Task: estimate the ML-r2SCAN+rVV10 with HSE06 band edges result for a Tb atom occupying a Na lattice site (Tb$_{Na}$) in SnNa$_{2}$TeSe$_{2}$ in Imm2, orthorhombic (in the growth that favours it most) (remark: further charges may be stable).
Answer: formation energy with Fermi level in mid gap 1.0 eV

Q: What does ML-r2SCAN with HSE06 band edges give for a Nb atom occupying a W lattice site (Nb$_{W}$) in WCaSr$_{2}$O$_{6}$ in P2$_{1}$/c, monoclinic (in the growth that favours it most) (remark: further charges may be stable)?
A: The formation energy with Fermi level in mid gap is 0.4 eV.